Predictions of a model fitted to DFT:

ML-r²SCAN+rVV10 with HSE06 band edges run on SnS monolayer/TiTe2 (remark: this method failed a lab check) finished: Schottky barrier to the conduction band = 1.72 eV
ML-HSE06 + spin-orbit coupling run on In0.1875Ga0.8125As/InAs on GaAs(001) (remark: this method failed a lab check) finished: valence band offset of In0.1875Ga0.8125As with respect to InAs = -0.27 eV